BiFe<sub>16</sub>Ti<sub>4</sub>Hf<sub>3</sub> (space group P-43m) by ML-r2SCAN meta-GGA -> shear modulus 83 GPa
USr<sub>2</sub>P<sub>3</sub> (space group Immm) by ML-r2SCAN+rVV10 -> static dielectric constant 25.5
melt-quenched amorphous Ti<sub>0.41</sub>Zn<sub>0.37</sub>Zr<sub>0.22</sub>O<sub>1.63</sub> by ML-r2SCAN+rVV10 (remark: a learned potential made the glass) -> Young's modulus 116 GPa
Ga<sub>2</sub>ZnTe<sub>4</sub> (space group I-4), magnesium atom occupying a gallium lattice site (Mg<sub>Ga</sub>) by ML-HSE06 hybrid DFT (remark: further charges may be stable) -> transition level above valence band (0/-1) 0.04 eV
C2/m Nb<sub>2</sub>Se(100) on top of C2/m SrBi<sub>2</sub>O<sub>4</sub>(100) by ML-r2SCAN+rVV10 with HSE06 band edges (remark: this method failed a lab check) -> electron barrier 0.68 eV
LaHI<sub>2</sub> in bilayer form by ML-r2SCAN+rVV10 (remark: this method failed a lab check) -> work of separation 0.206 J/m²
Ag<sub>2</sub>CsAsO<sub>4</sub> (space group C2) by ML-r2SCAN meta-GGA -> electron effective mass 0.50 m_e
La<sub>0.5</sub>Y<sub>0.5</sub>Al<sub>0.5</sub>In<sub>0.5</sub>O<sub>3</sub>/LaScO<sub>3</sub> (substrate: Ca<sub>0.5</sub>Pb<sub>0.5</sub>HfO<sub>3</sub>(001)) by an ML model of a dielectric-dependent hybrid+SOC (remark: this method failed a lab check) -> hole barrier from the first layer into the second -0.11 eV